Crystal	Symmetry	System	Method	Remark	Result
NiTiB2O6	R-3	(10-14) face	ML-r2SCAN+U	-	ionization potential 7.3 eV
bilayer GeH	-	-	ML-r2SCAN+rVV10	this method failed a lab check	ideal work of separation 0.22 J m⁻²
ZnIr3Y6	I4/mcm	-	ML-DFT (r2SCAN)	-	bulk modulus B 78 GPa
In9Pd2Ba	P6/mmm	-	ML-DFT (r2SCAN)	-	ħω_p 4.2 eV
amorphous Al63Mg22As15 oxide	-	-	ML-hybrid DFT (HSE06)	a learned potential made the glass	predicted Eg (with band tails) 4.8 eV
interface between Hf3Ge2 and GaN(10-10)	-	-	ML-r2SCAN with HSE06 band edges	this method failed a lab check	n-type Schottky barrier height 0.7 eV
ordered SrSe0.8S0.2	I4/mmm	-	ML-r2SCAN and r2SCAN+rVV10	-	high-frequency dielectric constant ε∞ 4.6
interface between ScIn3 and BP(001)	-	-	ML-r2SCAN with HSE06 band edges	this method failed a lab check	n-type Schottky barrier height 0.8 eV
CdCaAs2	P2_1/c	-	ML-r2SCAN+rVV10	-	ΔEf -0.7 eV/atom
Mo4Ta2ZrAs4	Pm	-	ML-DFT (r2SCAN)	-	ħω_p 2.7 eV
GaCd2AgTe4	I-42m	(001) face, from the bulk band edges	ML-r2SCAN+rVV10	-	ionization potential 5.1 eV
bilayer FeC2N2S2	-	-	ML-r2SCAN+rVV10	this method failed a lab check	ideal work of separation 0.22 J m⁻²
PuBr4	P-4b2	-	ML-r2SCAN and r2SCAN+rVV10	-	static dielectric constant ε0 9
Bi-II	-	dilute solid solution of calcium	ML-r2SCAN+rVV10	-	E_sol relative to the pure solute element -1.4 eV
GaAgSi2As4	I-4	-	ML-r2SCANh	-	static dielectric constant ε0 13
SnAlLiSiN4	I-4	antisite Si on the Sn sublattice (SiSn)	ML-r2SCAN with HSE06 band edges	further charges may be stable	acceptor ionization energy (0/-) 4.0 eV
WIr2O7	Pmmm	(212) face	ML-DFT (PBEsol)	-	surface energy γ 1.3 J m⁻²
GaLiGe6	P6_1	-	ML-r2SCAN+rVV10	-	predicted VBM–CBM gap 0.5 eV
bilayer Ta2AgTe4	-	-	ML-r2SCAN+rVV10	this method failed a lab check	ideal work of separation 0.42 J m⁻²
amorphous Ge17Se62Te21	-	-	ML-r2SCAN with HSE06's shift	a learned potential made the glass; this method failed a lab check	predicted Tauc gap energy ET 1.2 eV
Mn7Gd3CaAsO20	Cm	-	ML-r2SCAN+U	-	ħω_p 1.6 eV
PtPd10Fe3	C2/m	(001) face	ML-r2SCAN+rVV10	-	work function φ 4.9 eV
Ag2Y2CaO5	Pmmn	-	ML-DFT (r2SCAN)	-	bulk modulus B 104 GPa
GaInAg2Te4	P-1	(10-1) face	ML-r2SCAN+rVV10	-	surface energy γ 0.4 J m⁻²